Values estimated by a neural network for materials that may not exist

Crystal & Method & Remark & Result \\
\hline
Si0.28125Ge0.71875/Si0.1875Ge0.8125 on Si(110) & ML-HSE06 + SOC & this method failed a lab check & CBO (Si$_{0.1875}$Ge$_{0.8125}$ − Si$_{0.28125}$Ge$_{0.71875}$) 0.00 eV \\
GaP0.9375Sb0.0625/AlAs0.0625P0.9375 on AlP(001) & ML-HSE06 + SOC & this method failed a lab check & CBO (AlAs$_{0.0625}$P$_{0.9375}$ − GaP$_{0.9375}$Sb$_{0.0625}$) -0.55 eV \\
InGaAs (In content 75%)/HgCdS (Hg content 31.25%) heterojunction (substrate: InAs(110)) & ML-HSE06 + SOC & this method failed a lab check & CBO (Hg$_{0.3125}$Cd$_{0.6875}$S − In$_{0.75}$Ga$_{0.25}$As) 0.05 eV \\
Si0.90625Ge0.09375/Si0.96875Ge0.03125 on Ge(001) & ML-HSE06 + SOC & this method failed a lab check & CBO (Si$_{0.96875}$Ge$_{0.03125}$ − Si$_{0.90625}$Ge$_{0.09375}$) -0.04 eV \\
AlAs/In$_{0.0625}$Al$_{0.3125}$Ga$_{0.625}$As heterojunction (substrate: Ge(110)) & ML-HSE06 + SOC & this method failed a lab check & CBO (In$_{0.0625}$Al$_{0.3125}$Ga$_{0.625}$As − AlAs) 0.12 eV \\
In0.5Ga0.5As/In0.375Ga0.625As on GaAs0.5625P0.4375(001) & ML-HSE06 + SOC & this method failed a lab check & CBO (In$_{0.375}$Ga$_{0.625}$As − In$_{0.5}$Ga$_{0.5}$As) 0.03 eV \\
InAsP (P content 50%)/In$_{0.25}$Al$_{0.75}$As$_{0.5625}$Sb$_{0.4375}$ heterojunction (substrate: GaSb(001)) & ML-HSE06 + SOC & this method failed a lab check & CBO (In$_{0.25}$Al$_{0.75}$As$_{0.5625}$Sb$_{0.4375}$ − InAs$_{0.5}$P$_{0.5}$) 0.90 eV \\
InAlP (In content 75%)/Si$_{0.1875}$Ge$_{0.6875}$Sn$_{0.125}$ heterojunction (substrate: GaAs(001)) & ML-HSE06 + SOC & this method failed a lab check & CBO (Si$_{0.1875}$Ge$_{0.6875}$Sn$_{0.125}$ − In$_{0.75}$Al$_{0.25}$P) -0.20 eV \\
InGaAs (In content 37.5%)/AlAsP (P content 37.5%) heterojunction (substrate: GaAs(001)) & ML-HSE06 + SOC & this method failed a lab check & CBO (AlAs$_{0.625}$P$_{0.375}$ − In$_{0.375}$Ga$_{0.625}$As) 0.26 eV \\
MgSTe (Te content 62.5%)/Zn$_{0.5625}$Cd$_{0.4375}$S$_{0.625}$Se$_{0.375}$ heterojunction (substrate: MgSe(001)) & ML-HSE06 + SOC & this method failed a lab check & CBO (Zn$_{0.5625}$Cd$_{0.4375}$S$_{0.625}$Se$_{0.375}$ − MgS$_{0.375}$Te$_{0.625}$) -1.08 eV \\
In$_{0.5625}$Al$_{0.4375}$As$_{0.9375}$P$_{0.0625}$/InAlSb (In content 25%) heterojunction (substrate: In$_{0.625}$Al$_{0.375}$As(001)) & ML-HSE06 + SOC & this method failed a lab check & CBO (In$_{0.25}$Al$_{0.75}$Sb − In$_{0.5625}$Al$_{0.4375}$As$_{0.9375}$P$_{0.0625}$) 0.49 eV \\
Al$_{0.5}$Ga$_{0.5}$As$_{0.25}$Sb$_{0.75}$/InAs$_{0.125}$P$_{0.5}$Sb$_{0.375}$ heterojunction (substrate: GaSb(001)) & ML-HSE06 + SOC & this method failed a lab check & CBO (InAs$_{0.125}$P$_{0.5}$Sb$_{0.375}$ − Al$_{0.5}$Ga$_{0.5}$As$_{0.25}$Sb$_{0.75}$) -0.75 eV \\